AgMgInSe3 [P2_1/c]
functional: ML-r2SCAN
hole mass: 1.2 m_e